According to ML-r2SCAN, Hf2AuAl in P1 has an interband ε_2 at 1.25 eV of 29.0.